Surrogate-model predictions

* Cs2PbCl6(100) (Fm-3m) deposited on Ga2O3(01-12) (R-3c): ML-estimated r2SCAN+rVV10 W_sep 0.3 J/m²
* Pb3O4(100) (Pbam) deposited on LiZnP(110) (F-43m): ML-estimated r2SCAN+rVV10 W_sep 1.47 J/m²